Rough figures, taken from calculations and perturbed at random

| compound | symmetry | case | theory | result |
|---|---|---|---|---|
| monoclinic hafnium oxide | P21/c | defect pair of a Lu atom occupying a Hf lattice site and a Sc atom occupying a Hf lattice site (Lu_{Hf}–Sc_{Hf}) | approximate HSE06 | (0/2-) defect level above the top of the valence band 0.37 eV |
| α-Al2O3 | R-3c | Y on Al's site next to interstitial O | approximate HSE06 | binding energy of the complex ((Y_{Al}-O_{i})^{0} formed from Y_{Al}^{0} + O_{i}^{0}, positive means attraction) 0.81 eV |